{"compound": "Ag2ZnF4", "space_group": "P2_1/c, monoclinic", "method": "ML-r²SCAN shifted to the HSE06 gap", "589 nm absorption coefficient due to k-conserving transitions [per μm]": 0.0}
{"compound": "CoLaTeO6", "space_group": "P312, trigonal", "method": "ML-r²SCAN+U", "Debye characteristic temperature from the first moment of the phonon spectrum [K]": 758}
{"compound": "LaAg26MnSe18S3", "space_group": "R3, rhombohedral", "method": "ML-r²SCAN+rVV10", "E(lowest non-FM order) − E(FM) [meV per magnetic atom]": 0}
{"compound": "Ti2NiCr", "space_group": "P4mm, tetragonal", "method": "ML-r²SCAN", "universal anisotropy factor AU": 0.41}